# Properties predicted by machine learning for known or invented materials (not simulated directly)

Q: What does ML-r²SCAN give for a (11-1)-oriented surface of monoclinic CaBAsO5 (C2/c) (from the bulk band edges)?
A: The ionization potential is 6.98 eV.

Task: estimate the ML-HSE result for F on Y's site in Y7O6F9 (C2) (remark: further charges may be stable).
Answer: charge-state transition level (+/0) referenced to the VBM 1.44 eV

Task: estimate the ML-r2SCAN+rVV10 result for a neutral S vacancy in BiSb3S6 (P21/m) (S-rich).
Answer: E_form 1.33 eV

Task: estimate the ML-r2SCAN+rVV10 with HSE06 band edges result for a F-for-Se substitution (FSe) in monoclinic Sr2Ge2Se5 (P21/c) (Δμ at the growth limit of lowest defect ΔHf) (remark: further charges may be stable).
Answer: formation energy ΔEf with the Fermi level at the center of the bandgap 1.12 eV

Q: What does ML-DD-RSH-CAM give for a H interstitial defect (H_i) in rhombohedral Mg3WO6 (R-3) (remark: further charges may be stable)?
A: The charge-state transition level (+/0) referenced to the VBM is 4.75 eV.

Task: estimate the ML-r2SCAN+rVV10 result for Ba2HgI6 (C2/m) (remark: without LO-TO splitting).
Answer: highest optical phonon frequency at Γ 141 1/cm

Task: estimate the ML model of the study of adsorption in HSE06 (starting from r2SCAN's structures) result for a (0001)-oriented surface of trigonal Ti4VSi3 (P-31m).
Answer: HSE06 ΔE_ads(F) -2.67 eV

Task: estimate the ML-HSE result for a (001)-oriented surface of orthorhombic NbAsO5 (Pnma) (from the bulk band edges).
Answer: ionization potential 9.55 eV

Task: estimate the ML-r2SCAN+rVV10 result for amorphous Si65Ge24Ta11 oxide (remark: a learned potential made the glass).
Answer: E 61 GPa

Q: What does ML-r2SCAN+rVV10 give for hexagonal CaMgH4O4 (P-6)?
A: The E_form is -1.91 eV per atom.

Task: estimate the ML-r²SCAN result for monoclinic MgZn11Cr3Ir4 (P2).
Answer: E_form -0.20 eV per atom

Q: What does ML-HSE06 + spin-orbit coupling give for the Al0.0625Ga0.9375As0.8125P0.1875/InxAl1−xAs (x = 0.125) interface, strained to AlAs0.875Sb0.125 (001) (remark: this method failed a lab check)?
A: The valence band step from the second layer to the first layer is 0.46 eV.

Q: What does ML-r2SCAN+rVV10 give for the (11-2) surface of NiAsS3 (C2/m) (from the bulk band edges)?
A: The ionization potential is 5.90 eV.

Q: What does ML-r²SCAN give for a (211)-oriented surface of tetragonal Mg2Zn2In (P4/mbm)?
A: The vacuum work function is 3.92 eV.

Task: estimate the ML-r2SCAN+rVV10 result for Ca9Cu8Ni3Cl6O16F2 (I4/mmm) (at 300 K).
Answer: phonon thermal conductivity of the isotopically pure crystal 2.96 W/m-K

Q: What does ML-r2SCAN+rVV10 give for triclinic C15H17Cl2FeF2O3 (P-1)?
A: The predicted energy gap is 2.01 eV.

Task: estimate the ML model of the study of a defect (r2SCAN+rVV10, against HSE06's band edges) result for a Sc interstitial defect (Sc_i) in tetragonal LiAlAs2 (P-421m) (remark: further charges may be stable).
Answer: ΔHf of the defect at EF = E_VBM + Eg/2 in its most favorable growth limit 2.98 eV

Task: estimate the ML-r2SCAN with hybrid band edges result for amorphous Si0.6Sn0.4O2 on 4H-SiC (remark: a learned potential made the glass; this method failed a lab check).
Answer: electron tunneling barrier -0.07 eV

Q: What does ML-r2SCAN with HSE06 band edges give for a K-for-Ba substitution (KBa) in monoclinic Ba2Y2O5 (C2/m) (remark: further charges may be stable)?
A: The charge-state transition level (0/-) referenced to the VBM is 0.92 eV.

Q: What does ML-r2SCAN+rVV10 with HSE06 band edges give for N on Te's site in BaCaTe4 (P4/nbm) (remark: further charges may be stable)?
A: The charge-state transition level (0/-) referenced to the VBM is 0.02 eV.

Q: What does ML-r2SCAN with HSE06 band edges give for a K-site vacancy (VK) in monoclinic CsKNi(CN)4 (C2/c) (Δμ at the growth limit of lowest defect ΔHf) (remark: further charges may be stable)?
A: The formation energy ΔEf with the Fermi level at the center of the bandgap is 1.55 eV.

Task: estimate the ML-r2SCAN+rVV10 result for the (112) surface of VMoTe4 (Cm).
Answer: vacuum work function 4.91 eV

Q: What does ML-r2SCAN+rVV10 with HSE06 band edges give for Se on Hg's site in HgZn2Se3 (Cc) (remark: further charges may be stable)?
A: The charge-state transition level (+/0) referenced to the VBM is 0.36 eV.

Q: What does ML-r2SCANh give for HgGaSi2As3P (Pc)?
A: The εs is 13.8.